ML estimates for materials that may not exist (not calculations)

We ran ML-r2SCAN+rVV10 on an AsKLiNa(210) slab (#31) and found that its ionization potential is 2.7 eV.

When F5RbTi (#74) is calculated with ML-r²SCAN, the heat of formation is -3.6 eV/atom.

When Al0.0625Ga0.9375P0.6875Sb0.3125/In0.3125Ga0.6875P on AlAs0.4375P0.5625(001) is calculated with ML-HSE06 + spin-orbit coupling (remark: this method failed a lab check), the conduction band offset ΔEc (positive if lower in Al0.0625Ga0.9375P0.6875Sb0.3125) is 0.0 eV.

When Pm-3m TiRe(111) on Ibam Ba2ZnBi2(010) is calculated with ML-r2SCAN+rVV10 with HSE06 band edges (remark: this method failed a lab check), the n-type Schottky barrier is 0.1 eV.

We ran ML-r2SCAN+rVV10 with HSE06 band edges on P63/mmc Zn(0001) on P63mc InN(10-10) (remark: this method failed a lab check) and found that its n-type Schottky barrier is -0.7 eV.

We ran ML-r2SCAN+U on a Ni13O7(001) slab (#2) and found that its vacuum work function is 5.2 eV.

When non-crystalline Al0.8Si0.13Mg0.07O1.53 is calculated with an ML model of a learned potential, the dens. is 2.8 g/cm³.

When zirconium dihydride (101) [I4/mmm] on zinc sulfide (110) [F-43m] is calculated with ML-r2SCAN+rVV10 (remark: this method failed a lab check), the interfacial work of separation is 1.0 J m⁻².

When Au4CaZn6 (#187) is calculated with ML-r²SCAN, the heat of formation is -0.4 eV/atom.

We ran ML-r²SCAN on a Co3Ge4La(101) slab (#123) and found that its vacuum work function is 3.3 eV.

We ran ML-r2SCAN, from the Fermi surface on Ba2Nb5O9 (P4/mmm) and found that its average unscreened plasma frequency is 3.1 eV.

We ran an ML model of a dielectric-dependent hybrid + spin-orbit coupling on β-In0.5Ga1.5O3/β-Al0.25Ga1.75O3 on β-Ga2O3(001) (remark: this method failed a lab check) and found that its valence band offset ΔEv (positive if lower in β-Al0.25Ga1.75O3) is 0.1 eV.

When the (010) surface of V3Mo (Immm) is calculated with ML-r²SCAN, the vacuum work function is 4.8 eV.

When AlInS5Sn (#10) is calculated with ML-r²SCAN (remark: without LO-TO splitting), the highest-frequency Γ mode without LO–TO splitting is 435 1/cm.

When FeH16N6O8Sr8 (#14) is calculated with ML-r2SCAN+rVV10, the heat of formation is -1.4 eV/atom.

We ran ML-r2SCAN+rVV10 on non-crystalline Zr0.6Ba0.22Ta0.18O1.87 (remark: a learned potential made the glass) and found that its energy of formation ΔEf is -3.5 eV/atom.

We ran ML-r²SCAN on BeBi12O21Zr (#15) (remark: without LO-TO splitting) and found that its highest-frequency Γ mode without LO–TO splitting is 782 1/cm.

When lutetium niobate (110) [C2/c] with a lead sesquioxide (100) [P21/c] overlayer is calculated with ML-r2SCAN+rVV10 with HSE06 band edges, the valence band offset ΔEv (positive if lower in LuNbO4) is 0.6 eV.

We ran ML-HSE on BaLaOP (#11) and found that its high-frequency dielectric constant is 6.3.

When Al3HfIr2ZnZr2 (#38) is calculated with ML-r²SCAN, the modulus of rigidity (G) is 73 GPa.

We ran ML-r²SCAN on Ca2Nb2O7 (P21) and found that its high-frequency dielectric constant is 4.5.

When the copper (111)/zirconia (111) (baddeleyite type) interface is calculated with ML-r2SCAN+rVV10 with HSE06 band edges, the n-type Schottky barrier is 1.4 eV.

When a silver self-interstitial (Ag(i)) in Ag3MnO8P2 (#150) is calculated with ML-r2SCAN with HSE06 band edges (remark: further charges may be stable), the ε(+/0) − Ev is 1.8 eV.

When Mn2O6PdZn (#148) is calculated with ML-r2SCAN+U and HSE06, the total (electronic + ionic) dielectric constant is 16.

When Cr2NO5Sr2 (#123) is calculated with ML-r2SCAN+U, the Drude plasma energy ħΩ_p is 2.1 eV.

When Fe2Hf2O (#123) is calculated with ML-DFT-LDA, the estimated band gap Eg is 0.0 eV.

We ran ML-r²SCAN on a stack with a mixed oxide of polonium (50%) and sodium (50%) between amorphous SiO2 and amorphous HfO2 (remark: a learned potential made the glass; this method failed a lab check; the HfO2 is largely crystalline) and found that its shift in threshold voltage is -1.29 V.

We ran ML-HSE on GeO2Sr (#9) and found that its high-frequency dielectric constant is 4.0.

When Ba3CaMg2O14Si4 (#8) is calculated with ML-r²SCAN, the high-frequency dielectric constant is 2.8.

When a CaPt2Zn5(110) slab (#71) is calculated with ML-r²SCAN, the ΔE_ads(CO) at the r²SCAN level is -1.0 eV.

We ran ML-r2SCAN+rVV10 on the iridium (001)/molybdenum disilicide-type tungsten disilicide (110) interface (remark: this method failed a lab check) and found that its interfacial work of separation is 5.6 J m⁻².

When RbScTe2 (#194) is calculated with ML-HSE06 with spin-orbit coupling where it matters, over all directions, the electron effective mass m* is 0.7 m_e.